Within ML-r²SCAN with HSE06 band edges, a substitutional N impurity at the O site (NO) in Sn3TiO8 [Immm] (remark: further charges may be stable) is found to have a transition level above valence band (+1/0) of 0.48 eV.

A substitutional K impurity at the Al site (KAl) in Al2Ag2SeS3 [C2] was studied in ML-HSE06 (remark: further charges may be stable), where its transition level above valence band (0/-1) equals 0.80 eV.

Within ML-r²SCAN with HSE06's shift, amorphous W79Hf21 oxide (remark: a learned potential made the glass; this method failed a lab check) is found to have a predicted Tauc gap of 4.09 eV.

amorphous Sb oxynitride with 45% N was studied in ML-r²SCAN (remark: a learned potential made the glass), where its static dielectric constant equals 24.9.

Within ML-r²SCAN, ZrScLaBaO6 [R3] is found to have a shear modulus of 80 GPa.

Te80Sb13Sn7 glass was studied in ML-r²SCAN+rVV10 (remark: a learned potential made the glass), where its formation energy equals 0.05 eV/atom.

A P-site vacancy (VP) in Mg2SiSnAs3P [P1] was studied in ML-r²SCAN with HSE06 band edges (remark: further charges may be stable), where its transition level above valence band (+1/0) equals 0.83 eV.

Pm-3m CsHgF3(100) on P21/c Sr2B2O5(001) was studied in ML-r²SCAN+rVV10 (remark: this method failed a lab check), where its work of separation equals 1.35 J/m².

Within ML-r²SCAN+rVV10 with HSE06 band edges, the Al3Sc(111)–quartz-type SiO2(0001) interface is found to have an electron barrier of 2.26 eV.

Within ML-r²SCAN+U and HSE06, Cs3NiCl7 [P4/mbm] is found to have an electronic permittivity of 3.46.

Within ML-r²SCAN, Hf0.74Al0.26O1.73N0.09 glass (remark: a learned potential made the glass) is found to have a static dielectric constant of 17.2.

Within ML-HSE06+SOC, the interface of CdS1−xSex (x = 0.625) with GaAs, pseudomorphic on In0.5625Al0.4375As(001) (remark: this method failed a lab check) is found to have an electron barrier from the first layer into the second of 0.25 eV.

La(001) on ZrO2-ended BaZrO3(001) (cubic perovskite structure) was studied in ML-r²SCAN+rVV10 (remark: this method failed a lab check), where its work of separation equals 1.60 J/m².

Within ML-HSE06, Sn2K2Se3 [Cc] is found to have an electronic permittivity of 5.91.

Fe3Sc2Hf3Si14 [Ama2] was studied in ML-r²SCAN, where its shear modulus equals 98 GPa.

Within ML-r²SCAN+rVV10, amorphous Si86Te14 oxynitride with 85% N (remark: a learned potential made the glass) is found to have a formation energy of -1.15 eV/atom.

The (110) surface of Ni2MnO4 [Imma] was studied in ML-RPBE, where its adsorption energy of H by RPBE equals -1.28 eV.

Within ML-r²SCAN, without spin-orbit coupling, over all directions, Y2Sr2O5 [P-1] is found to have a mean electron effective mass of 0.59 electron masses.

The (110) surface plane of ScN3O9 [P2_1/c] was studied in ML-r²SCAN, where its surface energy equals 0.20 J/m².

The (114) surface plane of InCd3Ca4 [I4/mmm] was studied in ML-r²SCAN, where its surface energy equals 0.72 J/m².

Within ML-HSE06, an As antisite on the Al site (AsAl) in AlGaAs2 [P-4m2] (remark: further charges may be stable) is found to have a transition level above valence band (+1/0) of 1.00 eV.

the MgRuTeO6 homobilayer was studied in ML-r²SCAN+rVV10 (remark: this method failed a lab check), where its work of separation equals 0.437 J/m².

The (100) surface plane of Co2YSi4 [Pnma] was studied in ML-r²SCAN, where its work function equals 3.75 eV.

Within ML-r²SCAN, Y6SiBi2Se3 [C2/m] is found to have a shear modulus of 44.2 GPa.

Within ML-r²SCAN, In2PtPd5 [Pbam] is found to have a mean linear thermal expansion at 300 K of 13.1 ppm/K.

Within ML-r²SCAN with HSE06's shift, SiO2-P2O5-Bi2O3 glass (molar ratio 77.3:20.2:2.5) (remark: a learned potential made the glass; this method failed a lab check) is found to have a predicted Tauc gap of 6.05 eV.

TiAgS2 [R-3m] was studied in ML-r²SCAN, where its plasma frequency equals 2.88 eV.

Within ML-r²SCAN with HSE06 band edges, a Se antisite on the Sn site (SeSn) in SnBeAg2Se4 [I-4] (remark: further charges may be stable) is found to have a transition level above valence band (0/-1) of 1.24 eV.

Within ML-r²SCAN+D3, S90Si10 glass (remark: a learned potential made the glass) is found to have a predicted gap without tail states of 2.62 eV.

Within ML-r²SCAN, amorphous Fe58Al15Co13B14 (remark: a learned potential made the glass) is found to have a density of 6.78 g/cm³.

Within ML-r²SCAN, Sc4In3LaO12 [Pm] is found to have a static dielectric constant of 25.8.

Within ML-r²SCAN, a solid solution of beryllium in copper at a temperature of 850 K is found to have a free energy of segregation to grain boundaries of -0.40 eV.